ML-PBEsol + spin-orbit coupling predicts that Zr4Cr4C3N2 [Pm-3m] has a resistivity at 300 K of 62 μΩ cm.

ML-r²SCAN gives Sc8Ta21Al3 [R32] a resistivity at 300 K of 198 μΩ cm.

ML-r²SCAN gives Pd2BeAl [P4/mmm] a resistivity at 300 K of 8.6 μΩ cm.

ML-GGA-PBEsol gives Ta4GaC2 [P-3m1] a resistivity at 300 K of 25.5 μΩ cm.

ML-r²SCAN predicts that LaCuZrN2 [P-1] has a resistivity at 300 K of 55 μΩ cm.

ML-r²SCAN gives HfSc2O [Pnna] a resistivity at 300 K of 92 μΩ cm.

ML-GGA-PBEsol gives InTi2VSe6 [P-31m] a resistivity at 300 K of 145 μΩ cm.

ML-GGA-PBEsol gives Ni3GeSb [Pnma] a resistivity at 300 K of 17.0 μΩ cm.